Estimated by a model fitted to DFT

crystal; space group; case; method; remark; result
4H-SiC; -; Sb_C-Sc_Si complex; ML-estimated HSE06; shallow levels aren't counted; ε(+1/0) above the valence band maximum 0.79 eV
monoclinic HfO2; -; complex of tungsten replacing a hafnium atom and a copper interstitial; ML-predicted HSE06; shallow levels aren't counted; transition level for +3/+2 relative to the VBM 2.59 eV
α-Al2O3; R-3c; vacant Al site beside W on the Al site; surrogate HSE06; shallow levels aren't counted; transition level above valence band (+1/0) 1.07 eV